Approximate values from a learned model for real and hypothetical materials (not calculations).

1. monoclinic KAlCr2O8 (C2/m, monoclinic): ML-HSE predicted band gap with SOC 3.69 eV
2. tetragonal Al2Se2S (I41md, tetragonal): ML-HSE predicted band gap with SOC 3.52 eV
3. monoclinic Cs2K3Rb6TlBr12 (P2/m, monoclinic): ML-r²SCAN+rVV10 predicted band gap with SOC 4.00 eV
4. monoclinic C12H15NO6 (P21, monoclinic): ML-HSE predicted band gap with SOC 4.52 eV
5. tetragonal RbNa2SbSe4 (I-42m, tetragonal): ML-HSE predicted band gap with SOC 2.36 eV
6. tetragonal RbKNa2Li12Si4O16 (I4/m, tetragonal): ML-HSE predicted band gap with SOC 6.64 eV
7. monoclinic GeMo2O8 (P2/c, monoclinic): ML-HSE predicted band gap with SOC 3.57 eV
8. orthorhombic RbRe3O6F10 (Pnnm, orthorhombic): ML-HSE predicted band gap with SOC 4.89 eV
9. Cs2GeIBrCl2 (I4mm): ML-HSE predicted band gap with SOC 2.03 eV
10. Cr2Ga16H3Pd2 (P42/ncm): ML-r²SCAN predicted band gap with SOC 0.00 eV
11. LuRhO3 (P21/c): ML-HSE predicted band gap with SOC 2.77 eV
12. La4Ir2Au3Ge2 (C2/m): ML-r²SCAN predicted band gap with SOC 0.00 eV
13. tetragonal BiCu16B15Se32 (I-4, tetragonal): ML-GW (G₀W₀@r²SCAN) predicted band gap with SOC 1.42 eV
14. Cr4AuWC2 (P-6m2): ML-r²SCAN predicted band gap with SOC 0.00 eV
15. Ca2CeSnO6 (R3): ML-HSE predicted band gap with SOC 4.18 eV
16. orthorhombic yttrium monoiodide (YI) (Cmcm, orthorhombic): ML-HSE06+D3 predicted band gap with SOC 0.23 eV